Sc3Zr3NbN8 [R-3m, no. 166]; ML-r2SCAN meta-GGA; ρ × λ (worst axis): 20.5 ×10⁻¹⁶ Ω m²
La12AlGe5 [Immm]; ML-r2SCAN meta-GGA; ρ × λ (worst axis): 61 ×10⁻¹⁶ Ω m²
MnNi4N [C2/m]; ML-r2SCAN meta-GGA; ρ × λ (worst axis): 27.3 ×10⁻¹⁶ Ω m²
ordered Ba1.5Sr0.5Pd5Rh3 [I4mm, no. 107]; ML-r2SCAN meta-GGA; ρ × λ (worst axis): 36.7 ×10⁻¹⁶ Ω m²
LaNi4Si4 [P42/nmc, no. 137]; ML-r2SCAN meta-GGA; ρ × λ (worst axis): 23.4 ×10⁻¹⁶ Ω m²
Co2Cr3Ru2 [C2]; ML-r2SCAN meta-GGA; ρ × λ (worst axis): 24.9 ×10⁻¹⁶ Ω m²
Ca5LaMg3Al3 [Cmmm]; ML-r2SCAN meta-GGA; ρ × λ (worst axis): 34.7 ×10⁻¹⁶ Ω m²
K2Al3Ga4Ge [P-4m2, no. 115]; ML-r2SCAN meta-GGA; ρ × λ (worst axis): 161 ×10⁻¹⁶ Ω m²
Mg7Sn [I4/mmm, no. 139]; ML-r2SCAN meta-GGA; ρ × λ (worst axis): 12.4 ×10⁻¹⁶ Ω m²
CaLa4Pt5 [P4/mmm, no. 123]; ML-r2SCAN meta-GGA; ρ × λ (worst axis): 17.1 ×10⁻¹⁶ Ω m²
ScHfPt4In2 [P-6m2]; ML-r2SCAN meta-GGA; ρ × λ (worst axis): 21.4 ×10⁻¹⁶ Ω m²
Zr5BSn2 [I4/mcm, no. 140]; ML-r2SCAN meta-GGA; ρ × λ (worst axis): 29.2 ×10⁻¹⁶ Ω m²
Y9Mg3Al6MoPd9 [P-4m2]; ML-r2SCAN meta-GGA; ρ × λ (worst axis): 53 ×10⁻¹⁶ Ω m²
BiNaO [Pmn21]; ML-r2SCAN meta-GGA; ρ × λ (worst axis): 323 ×10⁻¹⁶ Ω m²
La11Zr2Si2SbTe5 [C2/m, no. 12]; ML-r2SCAN+rVV10; ρ × λ (worst axis): 59 ×10⁻¹⁶ Ω m²
BaIrSiCa2 [P21/m, no. 11]; ML-r2SCAN+rVV10; ρ × λ (worst axis): 73 ×10⁻¹⁶ Ω m²
YSc2Ni20Ag [Pmmm, no. 47]; ML-r2SCAN meta-GGA; ρ × λ (worst axis): 14.3 ×10⁻¹⁶ Ω m²
La2CaPt2 [P4/mbm, no. 127]; ML-r2SCAN meta-GGA; ρ × λ (worst axis): 22.2 ×10⁻¹⁶ Ω m²
Hf2PtMg3 [P4mm, no. 99]; ML-r2SCAN meta-GGA; ρ × λ (worst axis): 33.5 ×10⁻¹⁶ Ω m²
La3InSn6 [Cmmm]; ML-r2SCAN meta-GGA; ρ × λ (worst axis): 32.1 ×10⁻¹⁶ Ω m²
Zn2Ni3Ge6RhO3 [I-4m2, no. 119]; ML-r2SCAN meta-GGA; ρ × λ (worst axis): 69 ×10⁻¹⁶ Ω m²
Ca2Pt7AlP3 [I-4m2, no. 119]; ML-r2SCAN meta-GGA; ρ × λ (worst axis): 122 ×10⁻¹⁶ Ω m²
Sn4P3 (tetratin triphosphide) [R-3m, no. 166]; ML-r2SCAN meta-GGA; ρ × λ (worst axis): 32.5 ×10⁻¹⁶ Ω m²
Sr2PdPt2 [Immm, no. 71]; ML-r2SCAN meta-GGA; ρ × λ (worst axis): 48.3 ×10⁻¹⁶ Ω m²
Tm2Mo2P3 [C2/m]; ML-r2SCAN meta-GGA; ρ × λ (worst axis): 53 ×10⁻¹⁶ Ω m²
Ba3F4Pd4 [Immm]; ML-r2SCAN meta-GGA; ρ × λ (worst axis): 556 ×10⁻¹⁶ Ω m²
BaCoSeSb [Cmcm, no. 63]; ML-r2SCAN+rVV10; ρ × λ (worst axis): 185 ×10⁻¹⁶ Ω m²
Ni15GaBi4 [P4/mmm, no. 123]; ML-r2SCAN meta-GGA; ρ × λ (worst axis): 34.9 ×10⁻¹⁶ Ω m²
YV6Ge [P4/mmm, no. 123]; ML-r2SCAN meta-GGA; ρ × λ (worst axis): 30.4 ×10⁻¹⁶ Ω m²
Hf24Sc4Mn2Ga3N6 [C2/c, no. 15]; ML-r2SCAN meta-GGA; ρ × λ (worst axis): 66 ×10⁻¹⁶ Ω m²
Ba6IrPdAg2 [R3, no. 146]; ML-r2SCAN meta-GGA; ρ × λ (worst axis): 44.1 ×10⁻¹⁶ Ω m²
La2Mg4RuZn [Amm2, no. 38]; ML-r2SCAN meta-GGA; ρ × λ (worst axis): 40.7 ×10⁻¹⁶ Ω m²